Surrogate-model predictions for materials that may not exist (not simulated directly).

When the orthorhombic ScAlO3(001)/tetragonal PdSe(001) heterojunction is calculated with ML-r²SCAN+rVV10 with HSE06 band edges, the VBM of ScAlO3 relative to PdSe is -2.4 eV.
We ran ML-r2SCAN on a dilute solid solution of yttrium in face-centered cubic Os and found that its E_sol relative to the pure solute element is 1.7 eV.